Within ML-r2SCAN with HSE06 band edges, a Ti₃Ga/Si(110) Schottky junction (remark: this method failed a lab check) is found to have an electron barrier of 0.31 eV.